1. lead(111) coating on scheelite-type strontium molybdate (001): ML-r2SCAN+rVV10 separation between the metal and substrate slabs 2.93 Å